Surrogate-model predictions

At the estimated r²SCAN+rVV10 level, an Y(0001) coating on SrF2(111) (remark: this method failed a lab check: a work of adhesion's change between two substrates) shows a work of interfacial separation per unit area of 0.68 J m⁻².

According to estimated r²SCAN+rVV10, Fm-3m ZrC(100) on P42/mmc PtS(001) (remark: this method failed a lab check: work of separation) has an interface separation energy of 2.36 J m⁻².

At the estimated r²SCAN+rVV10 level, TiTc(110) [Pm-3m] on YN(100) [Fm-3m] (remark: this method failed a lab check: work of separation) shows an interface separation energy of 1.96 J m⁻².

At the estimated r²SCAN+rVV10 level, R-3c Ni3C(11-23) on I4/mmm VNi3(001) shows an interface separation energy of 5.51 J m⁻².

At the estimated r²SCAN+rVV10 level, Pm-3m LiTl(110) on I-42d ZnGeAs2(110) (remark: this method failed a lab check: work of separation) shows an interface separation energy of 1.04 J m⁻².

According to estimated r²SCAN+rVV10, Ag(100) [Fm-3m] on AlF3(10-14) [R-3c] (remark: this method failed a lab check: work of separation) has an interface separation energy of 0.38 J m⁻².

According to estimated r²SCAN+rVV10, NdZn(110) [Pm-3m] on HoTl(100) [Pm-3m] has an interface separation energy of 2.34 J m⁻².

According to estimated r²SCAN+rVV10, Cu(111) [Fm-3m] on Ti5Te4(110) [I4/m] has an interface separation energy of 1.48 J m⁻².

At the estimated r²SCAN+rVV10 level, NbC(100) [Fm-3m] on LuPd(110) [Pm-3m] shows an interface separation energy of 2.21 J m⁻².

At the estimated r²SCAN+rVV10 level, P4/mmm NbIr(100) on Pnnm Ti2Se(100) shows an interface separation energy of 4.33 J m⁻².

At the estimated r²SCAN+rVV10 level, P63/mmc Ti2GaN(0001) on Pnnm InS(010) (remark: this method failed a lab check: work of separation) shows an interface separation energy of 3.73 J m⁻².

At the estimated r²SCAN+rVV10 level, Fm-3m Ni(111) on P-4m2 InGaSb2(001) [zincblende (100)] (remark: this method failed a lab check: work of separation) shows an interface separation energy of 2.19 J m⁻².

According to estimated r²SCAN+rVV10, V8N(100) [P42/mnm] on BN(110) [F-43m] (remark: this method failed a lab check: work of separation) has an interface separation energy of 3.79 J m⁻².

At the estimated r²SCAN+rVV10 level, Ag(111) [Fm-3m] on RbO(001) [Immm] (remark: this method failed a lab check: work of separation) shows an interface separation energy of 0.43 J m⁻².

At the estimated r²SCAN+rVV10 level, Co2MnSn(110) [Fm-3m] on RuAl(110) [Pm-3m] shows an interface separation energy of 4.83 J m⁻².

At the estimated r²SCAN+rVV10 level, P4/mmm FePt(101) on P-3m1 BaMg2Sb2(0001) (remark: this method failed a lab check: work of separation) shows an interface separation energy of 1.89 J m⁻².

At the estimated r²SCAN+rVV10 level, LaGa2(10-11) [P6/mmm] on Mo3Si(110) [Pm-3n] shows an interface separation energy of 3.37 J m⁻².

At the estimated r²SCAN+rVV10 level, an Al3Sc(111) coating on NbSi2(0001) (remark: this method has passed no lab check, and failed one on pairs that react) shows a work of interfacial separation per unit area of 3.22 J m⁻².

According to estimated r²SCAN+rVV10, a La(001) coating on Al2SiO5(001) (remark: this method failed a lab check: a work of adhesion's change between two substrates) has a work of interfacial separation per unit area of 1.84 J m⁻².

At the estimated r²SCAN+rVV10 level, Fm-3m SrF2(110) on Fm-3m Rb2TeCl6(110) shows an interface separation energy of 0.22 J m⁻².

According to estimated r²SCAN+rVV10, Fm-3m Pd(111) on Pnma TiSi(110) has an interface separation energy of 4.09 J m⁻².

At the estimated r²SCAN+rVV10 level, ScRh3(111) [Pm-3m] on ZrO2(111) [Fm-3m] (remark: this method failed a lab check: work of separation) shows an interface separation energy of 1.61 J m⁻².

According to estimated r²SCAN+rVV10, Zn2PN3(100) [Cmc21] on NaInSe2(10-14) [R-3m] has an interface separation energy of 0.62 J m⁻².

At the estimated r²SCAN+rVV10 level, TiO(20-1) [C2/m] on ZrIr3(100) [Pm-3m] shows an interface separation energy of 4.21 J m⁻².

According to estimated r²SCAN+rVV10, an Ir(001) coating on Sc2Si2O7(110) (remark: this method failed a lab check: a work of adhesion's change between two substrates) has a work of interfacial separation per unit area of 1.18 J m⁻².

According to estimated r²SCAN+rVV10, DyH2(110) [Fm-3m] on YIr2(110) [Fd-3m] has an interface separation energy of 3.03 J m⁻².

According to estimated r²SCAN+rVV10, ZnSiN2(010) [Pna21] on CsO(011) [Immm] has an interface separation energy of 0.48 J m⁻².

At the estimated r²SCAN+rVV10 level, I41/amd Mo2N(001) on P4/mmm CoPt(001) shows an interface separation energy of 3.66 J m⁻².

According to estimated r²SCAN+rVV10, NiSi(011) [Pnma] on Mn2Au(103) [I4/mmm] has an interface separation energy of 2.82 J m⁻².

According to estimated r²SCAN+rVV10, P-31c Ti3O(0001) on P21/m TiS3(001) (remark: this method failed a lab check: work of separation) has an interface separation energy of 4.77 J m⁻².

At the estimated r²SCAN+rVV10 level, WSi2(101) [I4/mmm] on Co2MnGe(110) [Fm-3m] shows an interface separation energy of 3.64 J m⁻².

At the estimated r²SCAN+rVV10 level, PtGe2(010) [Pnnm] on Tc(10-11) [P63/mmc] shows an interface separation energy of 3.57 J m⁻².